Estimates from a network trained on simulations for materials that may not exist.

- melt-quenched amorphous Te<sub>0.42</sub>Sb<sub>0.23</sub>Se<sub>0.2</sub>P<sub>0.15</sub>: ML-r2SCAN with HSE06's shift (remark: a learned potential made the glass; this method failed a lab check) estimated band gap energy by the Tauc method 0.77 eV
- amorphous Ti63Al37 oxide: ML-r2SCAN with HSE06's shift (remark: a learned potential made the glass; this method failed a lab check) estimated band gap energy by the Tauc method 4.12 eV
- melt-quenched amorphous Hf<sub>0.92</sub>Al<sub>0.04</sub>La<sub>0.04</sub>O<sub>1.96</sub>: ML-r2SCAN with HSE06's shift (remark: a learned potential made the glass; this method failed a lab check) estimated band gap energy by the Tauc method 5.51 eV
- melt-quenched amorphous Ta<sub>0.56</sub>Ti<sub>0.26</sub>Nb<sub>0.18</sub>O<sub>2.37</sub>: ML-r2SCAN with HSE06's shift (remark: a learned potential made the glass; this method failed a lab check) estimated band gap energy by the Tauc method 4.29 eV
- melt-quenched amorphous silicon zirconium aluminum boron oxynitride (Zr/(Si+Zr+Al+B) = 0.14, Al/(Si+Zr+Al+B) = 0.12, B/(Si+Zr+Al+B) = 0.07, N/(N+O) = 0.55): ML-r2SCAN with HSE06's shift (remark: a learned potential made the glass; this method failed a lab check) estimated band gap energy by the Tauc method 3.75 eV
- melt-quenched amorphous Zr<sub>0.96</sub>Y<sub>0.04</sub>O<sub>1.98</sub>: ML-r2SCAN with HSE06's shift (remark: a learned potential made the glass; this method failed a lab check) estimated band gap energy by the Tauc method 5.06 eV
- melt-quenched amorphous Zr<sub>0.74</sub>Al<sub>0.22</sub>Ti<sub>0.04</sub>O<sub>1.89</sub>: ML-r2SCAN with HSE06's shift (remark: a learned potential made the glass; this method failed a lab check) estimated band gap energy by the Tauc method 4.80 eV
- amorphous Hf89Cu6Ti5 oxide: ML-r2SCAN with HSE06's shift (remark: a learned potential made the glass; this method failed a lab check) estimated band gap energy by the Tauc method 4.41 eV
- melt-quenched amorphous S<sub>0.41</sub>Sb<sub>0.38</sub>As<sub>0.21</sub>: ML-r2SCAN with HSE06's shift (remark: a learned potential made the glass; this method failed a lab check) estimated band gap energy by the Tauc method 1.04 eV
- melt-quenched amorphous Se<sub>0.44</sub>Ag<sub>0.39</sub>Hf<sub>0.17</sub>: ML-r2SCAN with HSE06's shift (remark: a learned potential made the glass; this method failed a lab check) estimated band gap energy by the Tauc method 1.77 eV
- melt-quenched amorphous Ge<sub>0.55</sub>Te<sub>0.4</sub>As<sub>0.05</sub>: ML-r2SCAN with HSE06's shift (remark: a learned potential made the glass; this method failed a lab check) estimated band gap energy by the Tauc method 0.32 eV
- melt-quenched amorphous Ta<sub>0.51</sub>W<sub>0.27</sub>Zr<sub>0.22</sub>O<sub>2.52</sub>: ML-r2SCAN with HSE06's shift (remark: a learned potential made the glass; this method failed a lab check) estimated band gap energy by the Tauc method 4.25 eV